Surrogate-model predictions

compound & method & ideal work of separation [J/m²] \\
\hline
P2/c ZnWO4(010) on P63/mmc BaNiO3(11-20) & surrogate r2SCAN+rVV10 & 1.12 \\
cubic Co$_{2}$MnSi(110)/hexagonal AuSn(0001) & surrogate r2SCAN+rVV10 & 2.43 \\
L21 Co$_{2}$FeAl(111)/monoclinic Ni$_{3}$Sn$_{4}$(100) & surrogate r2SCAN+rVV10 & 3.59 \\
tetragonal MnIr(110)/413 MAX phase AlTi$_{4}$N$_{3}$(0001) & surrogate r2SCAN+rVV10 & 5.27 \\